Values estimated by a neural network (not first-principles results).

an ML model of a dielectric-dependent hybrid with spin–orbit coupling predicts that the β-Al$_{1.5}$In$_{0.25}$Ga$_{0.25}$O$_{3}$/β-AlGaO$_{3}$ heterojunction, ($\bar{2}$01) orientation, at the in-plane lattice constant of β-Al$_{0.75}$Ga$_{1.25}$O$_{3}$ (remark: this method failed a lab check) has a hole barrier from the first layer into the second of 0.09 eV.
an ML model of a dielectric-dependent hybrid with spin–orbit coupling predicts that the β-AlGaO$_{3}$/β-Al$_{1.5}$In$_{0.25}$Ga$_{0.25}$O$_{3}$ heterojunction, ($\bar{2}$01) orientation, at the in-plane lattice constant of β-Al$_{0.75}$Ga$_{1.25}$O$_{3}$ (remark: this method failed a lab check) has a hole barrier from the first layer into the second of -0.08 eV.
an ML model of a dielectric-dependent hybrid with spin–orbit coupling predicts that the β-AlIn$_{0.25}$Ga$_{0.75}$O$_{3}$/β-AlGaO$_{3}$ heterojunction, (001) orientation, at the in-plane lattice constant of β-Ga$_{2}$O$_{3}$ (remark: this method failed a lab check) has a hole barrier from the first layer into the second of -0.03 eV.
an ML model of a dielectric-dependent hybrid with spin–orbit coupling gives β-Al0.25In0.25Ga1.5O3/β-AlGaO3 on β-AlGaO3(010) (remark: this method failed a lab check) a hole barrier from the first layer into the second of 0.08 eV.
an ML model of a dielectric-dependent hybrid with spin–orbit coupling predicts that the AgNbO$_{3}$/Sr$_{0.5}$Ca$_{0.5}$Sn$_{0.25}$Ti$_{0.75}$O$_{3}$ heterojunction, (001) orientation, at the in-plane lattice constant of AgNbO$_{3}$ (remark: this method failed a lab check) has a hole barrier from the first layer into the second of 0.92 eV.
an ML model of a dielectric-dependent hybrid with spin–orbit coupling predicts that LaScO3/PbSnO3 on Ba0.5Sr0.5HfO3(001) (remark: this method failed a lab check) has a hole barrier from the first layer into the second of -0.51 eV.
an ML model of a dielectric-dependent hybrid with spin–orbit coupling gives the β-(Al$_{0.75}$In$_{0.25}$)$_{2}$O$_{3}$/β-AlIn$_{0.5}$Ga$_{0.5}$O$_{3}$ heterojunction, (010) orientation, at the in-plane lattice constant of β-Ga$_{2}$O$_{3}$ (remark: this method failed a lab check) a hole barrier from the first layer into the second of -0.18 eV.
an ML model of a dielectric-dependent hybrid with spin–orbit coupling predicts that the LaScO$_{3}$/Ba$_{0.5}$Ca$_{0.5}$Zr$_{0.25}$Hf$_{0.75}$O$_{3}$ heterojunction, (001) orientation, at the in-plane lattice constant of SrZrO$_{3}$ (remark: this method failed a lab check) has a hole barrier from the first layer into the second of 0.54 eV.